Surrogate-model predictions for real and hypothetical materials (not first-principles results):

ML-r2SCAN gives O2Ti2Tl [I4/mmm] a Young's modulus of 132 GPa.

ML-r2SCAN predicts that YB4 [P4/mbm] has an interband ε2 (1 eV) of 24.5.

ML-r2SCAN gives Bi3GaPa2 [P-4m2] a highest plasma frequency of 3.02 eV.

ML-r2SCAN and HSE06 predicts that Bi2ClO4Tb [P4/mmm] has a total infrared intensity of 6788 km/mol.